Estimates for ideal, clean interfaces

Calculations on Cmcm VB(010) on Pm-3m Sc3InN(110) with surrogate r2SCAN+rVV10 yield a work of separation of 2.49 J/m².